Task: estimate the ML-r²SCAN result for CoMnSi₂Zr₂ (P2₁/m, No. 11).
Answer: K0 144 GPa

Q: What does ML-r²SCAN give for Sc2WO6 (P321)?
A: The εs is 29.6.

Q: What does ML-r²SCAN with HSE06 band edges give for Sr on Ge's site in Cu2CdGeSe4 (I-42m) (remark: further charges may be stable)?
A: The acceptor level (-1/0) above Ev is 0.11 eV.

Task: estimate the ML-r²SCAN+rVV10 result for glassy Si₁₃Ge₇Te₆₃S₁₇ (remark: a learned potential made the glass).
Answer: energy of formation ΔEf -0.10 eV atom⁻¹